Surrogate-model predictions (not simulated directly)

| Compound | Functional | Remark | Result |
|---|---|---|---|
| β-Al1.25Ga0.75O3/β-Al0.75Ga1.25O3 heterojunction on a (001) β-Ga2O3 substrate | an ML model of a dielectric-dependent hybrid+SOC | this method failed a lab check | conduction band offset of β-Al0.75Ga1.25O3 with respect to β-Al1.25Ga0.75O3 -0.47 eV |
| NaNbO3/CaSnO3 on Ba0.5Pb0.5TiO3(001) | an ML model of a dielectric-dependent hybrid+SOC | this method failed a lab check | conduction band offset of CaSnO3 with respect to NaNbO3 0.88 eV |